Predictions of a model fitted to DFT for real and hypothetical materials (not calculations)

ML-r2SCAN with HSE06 band edges run on LuTaWN5 (No. 15), nitrogen interstitial (N(i)) (remark: further charges may be stable) finished: transition level ε(0/-) measured from the VBM = 1.19 eV
ML-r2SCAN with HSE06 band edges run on cubic zirconium tungstate (No. 198), gadolinium replacing zirconium (Gd(Zr)) (remark: further charges may be stable; 4f levels left out) finished: transition level ε(0/-) measured from the VBM = 1.46 eV
ML-HSE06 run on sulphuric acid (No. 14), hydrogen vacancy (V(H)) (remark: further charges may be stable) finished: transition level ε(0/-) measured from the VBM = 1.86 eV
ML-DD-RSH-CAM run on SrMgSn2As2P2 (No. 14), arsenic vacancy (V(As)) (remark: further charges may be stable) finished: transition level ε(0/-) measured from the VBM = 0.77 eV
ML-r2SCAN with HSE06 band edges run on AgGaSeS (No. 9), sulfur vacancy (V(S)) (remark: further charges may be stable) finished: transition level ε(0/-) measured from the VBM = 1.49 eV
ML-r2SCAN+rVV10 with HSE06 band edges run on vanadyl arsenate (No. 85), vanadium vacancy (Vac(V)) (remark: further charges may be stable) finished: transition level ε(0/-) measured from the VBM = 1.84 eV
ML-HSE06 run on YSbSe3 (P21/m), Zn on Y's site (remark: further charges may be stable) finished: transition level ε(0/-) measured from the VBM = 0.03 eV
ML-r2SCAN with HSE06 band edges run on BaYSnP3 (No. 63), germanium replacing phosphorus (Ge(P)) (remark: further charges may be stable) finished: transition level ε(0/-) measured from the VBM = 0.41 eV
ML-HSE06 run on BaSi4O9 (No. 188), nitrogen replacing oxygen (N(O)) (remark: further charges may be stable) finished: transition level ε(0/-) measured from the VBM = 2.08 eV
ML-DD-RSH-CAM run on Pb2RhF8 (No. 2), sulfur replacing fluorine (S(F)) (remark: further charges may be stable) finished: transition level ε(0/-) measured from the VBM = 3.08 eV
ML-r2SCAN with HSE06 band edges run on magnesium gallium oxide (No. 74), niobium replacing gallium (Nb(Ga)) (remark: further charges may be stable) finished: transition level ε(0/-) measured from the VBM = 4.72 eV
ML-r2SCAN with HSE06 band edges run on Y4GeO8 (No. 62), barium replacing oxygen (Ba(O)) (remark: further charges may be stable) finished: transition level ε(0/-) measured from the VBM = 3.70 eV
ML-HSE06 run on RhSbSe (No. 198), nitrogen replacing selenium (N(Se)) (remark: further charges may be stable) finished: transition level ε(0/-) measured from the VBM = 0.60 eV
ML-r2SCAN+rVV10 with HSE06 band edges run on Ba2CaBi2 (No. 36), gallium replacing calcium (Ga(Ca)) (remark: further charges may be stable) finished: transition level ε(0/-) measured from the VBM = 1.00 eV
ML-r2SCAN with HSE06 band edges run on Sr3WN4 (No. 31), carbon replacing nitrogen (C(N)) (remark: further charges may be stable) finished: transition level ε(0/-) measured from the VBM = 1.53 eV
ML-r2SCAN with HSE06 band edges run on Sr2CaBN3 (P4/mmm), Li on Sr's site (remark: further charges may be stable) finished: transition level ε(0/-) measured from the VBM = 0.11 eV
ML-DD-RSH-CAM run on AgCuCdSiS4 (No. 82), nitrogen replacing sulfur (N(S)) (remark: further charges may be stable) finished: transition level ε(0/-) measured from the VBM = 1.54 eV
ML-r2SCAN with HSE06 band edges run on CuZn2AlS4 (No. 121), titanium replacing aluminum (Ti(Al)) (remark: further charges may be stable) finished: transition level ε(0/-) measured from the VBM = 2.74 eV
ML-HSE06 run on RbZn2(BO3)Cl2 (R32), Be on B's site (remark: further charges may be stable) finished: transition level ε(0/-) measured from the VBM = 1.24 eV
ML-HSE06 run on CuTaF6 (I4/m), Ta vacancy (remark: further charges may be stable) finished: transition level ε(0/-) measured from the VBM = 0.78 eV
ML-r2SCAN with HSE06 band edges run on magnesium metasilicate (No. 148), gallium replacing magnesium (Ga(Mg)) (remark: further charges may be stable) finished: transition level ε(0/-) measured from the VBM = 6.61 eV
ML-DD-RSH-CAM run on CsReO2F4 (No. 113), nitrogen replacing oxygen (N(O)) (remark: further charges may be stable) finished: transition level ε(0/-) measured from the VBM = 5.24 eV
ML-r2SCAN+rVV10 with HSE06 band edges run on BaZnCdHgTe4 (No. 14), potassium replacing barium (K(Ba)) (remark: further charges may be stable) finished: transition level ε(0/-) measured from the VBM = 0.05 eV
ML-HSE06 run on boron nitride (No. 164), antisite boron on the nitrogen sublattice (B(N)) (remark: further charges may be stable) finished: transition level ε(0/-) measured from the VBM = 2.99 eV
ML-r2SCAN+rVV10 with HSE06 band edges run on Tl2GaF5 (No. 15), molybdenum replacing gallium (Mo(Ga)) (remark: further charges may be stable) finished: transition level ε(0/-) measured from the VBM = 4.32 eV
ML-DD-RSH-CAM run on TiSn2O4 (No. 135), aluminum replacing titanium (Al(Ti)) (remark: further charges may be stable) finished: transition level ε(0/-) measured from the VBM = 0.32 eV
ML-HSE06 run on Li2Al2Te3Se (No. 5), selenium vacancy (V(Se)) (remark: further charges may be stable) finished: transition level ε(0/-) measured from the VBM = 2.64 eV
ML-r2SCAN with HSE06 band edges run on Ge3Rh2S3 (No. 148), sulfur vacancy (V(S)) (remark: further charges may be stable) finished: transition level ε(0/-) measured from the VBM = 0.76 eV
ML-HSE06 run on BaIn2Te4 (Fddd), Ge on In's site (remark: further charges may be stable) finished: transition level ε(0/-) measured from the VBM = 1.42 eV
ML-r2SCAN+rVV10 with HSE06 band edges run on Ca5MgTe6 (No. 12), lithium replacing magnesium (Li(Mg)) (remark: further charges may be stable) finished: transition level ε(0/-) measured from the VBM = 0.04 eV
ML-HSE06 run on BaSr(SeO4)2 (No. 148), nitrogen replacing oxygen (N(O)) (remark: further charges may be stable) finished: transition level ε(0/-) measured from the VBM = 3.26 eV
ML-HSE06 run on boron monosulfide (No. 166), oxygen replacing sulfur (O(S)) (remark: further charges may be stable) finished: transition level ε(0/-) measured from the VBM = 2.45 eV